Estimates for ideal, clean interfaces

We ran ML-r2SCAN+rVV10 on the CaSO₄(001) [Cmcm]/BaMg₂As₂(0001) [P3̄m1] interface and found that its separation work is 0.45 J/m2.

When the Co₂FeSi(110) [Fm3̄m]/ScRh₃(100) [Pm3̄m] interface is calculated with ML-r2SCAN+rVV10, the separation work is 5.01 J/m2.

When the YSi₂(101̄0) [P6/mmm]/Ta₃B₂(100) [P4/mbm] interface is calculated with ML-r2SCAN+rVV10, the separation work is 3.43 J/m2.

We ran ML-r2SCAN+rVV10 on Pm-3m FeNi3(110) on P21/c NdSe2(10-2) (remark: this method failed a lab check: work of separation) and found that its separation work is 2.46 J/m2.

We ran ML-r2SCAN+rVV10 on the TbMg(100) [Pm3̄m]/MgTe(112̄0) [P6₃mc] interface (remark: this method failed a lab check: work of separation) and found that its separation work is 1.44 J/m2.

When the NaBr(110) [Fm3̄m]/ZnTe(110) [F4̄3m] interface is calculated with ML-r2SCAN+rVV10, the separation work is 0.54 J/m2.

We ran ML-r2SCAN+rVV10 on the RuAl(110) [Pm3̄m]/ZrW₂(110) [Fd3̄m] interface and found that its separation work is 4.92 J/m2.

We ran ML-r2SCAN+rVV10 on I-43d Y2C3(100) on P4/mmm FePt(001) and found that its separation work is 2.76 J/m2.

We ran ML-r2SCAN+rVV10 on the SmRh(110) [Pm3̄m]/In(110) [I4/mmm] interface and found that its separation work is 1.95 J/m2.

We ran ML-r2SCAN+rVV10 on the IrGe(011) [Pnma]/HoMg(100) [Pm3̄m] interface and found that its separation work is 3.58 J/m2.

We ran ML-r2SCAN+rVV10 on the Cu₃Au(111)–TaC(001) interface (remark: this method has passed no lab check, and failed one on pairs that react) and found that its ideal work of separation (W_sep) is 2.21 J/m2.

We ran ML-r2SCAN+rVV10 on the Pt(111) [Fm3̄m]/InTe(111) [Fm3̄m] interface and found that its separation work is 2.53 J/m2.

When the PbTiO₃(100) [Pm3̄m]/Cu₂CdSiTe₄(001) [I4̄2m] interface is calculated with ML-r2SCAN+rVV10, the separation work is 0.63 J/m2.

We ran ML-r2SCAN+rVV10 on C2/m TaSb2(10-1) on Pbcn Mo2C(101) and found that its separation work is 2.28 J/m2.

When I4/mcm W2B(211) on I4/mmm ZrAl3(001) is calculated with ML-r2SCAN+rVV10, the separation work is 3.99 J/m2.

We ran ML-r2SCAN+rVV10 on the Mo(100) [Im3̄m]/PtP₂(100) [Pa3̄] interface (remark: this method failed a lab check: work of separation) and found that its separation work is 3.72 J/m2.

We ran ML-r2SCAN+rVV10 on P6/mmm YGa2(0001) on P-62m Pd2Si(0001) and found that its separation work is 2.87 J/m2.

We ran ML-r2SCAN+rVV10 on Fm-3m Xe(111) on Pnma MoO3(100) and found that its separation work is 0.14 J/m2.

We ran ML-r2SCAN+rVV10 on the Pd₃S(110) [Cmcm]/KBr(110) [Fm3̄m] interface (remark: this method failed a lab check: work of separation) and found that its separation work is 0.81 J/m2.

We ran ML-r2SCAN+rVV10 on the HfB₂(101̄1) [P6/mmm]/PdCoO₂(011̄2) [R3̄m] interface and found that its separation work is 2.81 J/m2.

When the Ir(001)–VB(101) interface is calculated with ML-r2SCAN+rVV10 (remark: this method has passed no lab check, and failed one on pairs that react), the ideal work of separation (W_sep) is 5.41 J/m2.

We ran ML-r2SCAN+rVV10 on the TiSb₂(110) [I4/mcm]/Ru₇B₃(101̄0) [P6₃mc] interface and found that its separation work is 3.52 J/m2.

When the PtAl(100) [P2₁3]/NaF(100) [Fm3̄m] interface is calculated with ML-r2SCAN+rVV10 (remark: this method failed a lab check: work of separation), the separation work is 0.6 J/m2.

We ran ML-r2SCAN+rVV10 on the Zr₅Si₃(101̄0) [P6₃/mcm]/Cu₂GeSe₃(010) [Cc] interface (remark: this method failed a lab check: work of separation) and found that its separation work is 2.85 J/m2.

We ran ML-r2SCAN+rVV10 on Fm-3m ZrB12(100) on R-3m CaCN2(01-12) (remark: this method failed a lab check: work of separation) and found that its separation work is 1.17 J/m2.

We ran ML-r2SCAN+rVV10 on CuAu(101) on Ti-ended Ti2AlC(0001) (211 MAX structure) (remark: this method has passed no lab check, and failed one on pairs that react) and found that its ideal work of separation (W_sep) is 4.03 J/m2.

When the BaZrN₂(001) [P4/nmm]/NdOCl(001) [P4/nmm] interface is calculated with ML-r2SCAN+rVV10, the separation work is 0.5 J/m2.

We ran ML-r2SCAN+rVV10 on the Ir₃Ge₇(100) [Im3̄m]/Ta(110) [Im3̄m] interface and found that its separation work is 3.73 J/m2.

We ran ML-r2SCAN+rVV10 on Fd-3m MgAl2O4(100) on P4/nmm CaHI(001) and found that its separation work is 0.4 J/m2.

When the NaHoS₂(0001) [R3̄m]/CuInS₂(101) [I4̄2d] interface is calculated with ML-r2SCAN+rVV10, the separation work is 0.44 J/m2.

We ran ML-r2SCAN+rVV10 on Fm-3m Cu(111) on I4/mcm Mo5Ge3(100) and found that its separation work is 2.4 J/m2.

We ran ML-r2SCAN+rVV10 on the Nb₅N₆(0001) [P6₃/mcm]/BN(111)A [F4̄3m] interface (remark: this method failed a lab check: work of separation) and found that its separation work is 3.69 J/m2.